The following values are all machine-learning estimates of the named functional's results, rather than calculations or measurements. Some random noise has been added.

For the relaxed work of separation (cost per unit area of detaching the film, with the impurity on the more favourable face) of the Ni(001)/Y₂SiO₅(001) interface with B at an areal density of 10.4 nm^-2 (remark: not checked against measurements), ML-r2SCAN yields about 1.65 J/m2.
This section concerns a F–Nb defect pair ($\mathrm{F_{i}}$–$\mathrm{Nb_{i}}$) in zinc-blende Si$_{0.5}$Ge$_{0.5}$ (F$\bar{4}$3m, chemically ordered alloy), whose binding energy (positive if they attract) (between neutral defects) in ML-HSE06 is 1.3 eV.
The interfacial segregation energy that ML-r2SCAN assigns to interstitial Li at the interface of Si(111) with an overlayer of WB₂ (remark: an idealized interface) is about -1.12 eV.
When interstitial Ru added to a monovacancy with three Sb substituted in its first shell in Si (remark: all defects neutral) is treated with ML-HSE06, the interstitial trapping energy is about 2.16 eV.
In the case of the Au–Ge complex (Au_i–Ge_Si) in sinoite (Si2N2O), the association energy for neutral pair from neutral constituents (positive if bound) from ML-HSE06 is about 0.4 eV.
Applied to an extra F atom between lattice sites at the Si(111) face beneath a layer of CaGe₂ (remark: an idealized interface), ML-r2SCAN gives the interface segregation energy as about -2.9 eV.
The ML-r2SCAN data give the segregation energy (negative when the best interface site is more stable than a site inside the semiconductor) for substitutional Se on the Si site placed at the YPt₂-on-Si(110) interface (remark: an idealized interface) as about -1.98 eV.
System: Sr-terminated SrVO₃(001) covered first with C at a coverage of 0.44 ML and then with Pb(111) (remark: not checked against measurements); functional: ML-r2SCAN; relaxed separation energy per unit area: 0.6 J/m2.
For substitutional Se on the Si site at the Si(001) face beneath a layer of a-Ga₀.₉Al₀.₁O₁.₅ (remark: an idealized interface; a learned potential made the glass), we find the ML-r2SCAN segregation energy per dopant atom to be -1.38 eV.
The entry for Ni(001) on rutile-type TiO₂(110) with 6.5 N atoms per square nanometre trapped beneath the film (remark: this method failed a lab check: a work of adhesion's change between two substrates) records the ML-r2SCAN+rVV10 relaxed adhesion energy (work per area to split the interface, minimized over which surface keeps the impurity) as 0.4 J/m2.
